Calculated results with some random noise added

Task: estimate the approximate HSE06 hybrid DFT result for the Ta-Lu pair (TaHf–LuHf) in monoclinic HfO₂ in P2₁/c, no. 14.
Answer: pairing energy (positive if bound) for neutral pair from neutral constituents 4.5 eV